Compound, Symmetry, System, Theory, Remark, Result
Ba4Y2Os2O15, #1, substitutional Cs impurity at the Ba site (Cs(Ba)), ML-r²SCAN with HSE06 band edges, further charges may be stable, transition level above valence band (0/-1) 0.69 eV
Ba2CuZnO2Se2, #156, -, ML-HSE06, -, predicted band gap 0.00 eV
MgVCuTe4, #43, temperature: 300 K, ML-r²SCAN+rVV10, -, isotopically pure lattice thermal conductivity 1.59 W/(m K)
a-(ZnO)0.76(SnO2)0.14(HfO2)0.1, -, -, ML-r²SCAN+rVV10, a learned potential made the glass, density 6.36 g/cm³